Surrogate-model predictions

diamond cubic Si, substitutional Ag on the Si site paired with Fe at an interstitial site at nearest-neighbour distance / ML-estimated HSE06 / charge-conserving binding energy for Ag_Si(0) + Fe_i(+1) → Ag_Si–Fe_i(+1): 0.87 eV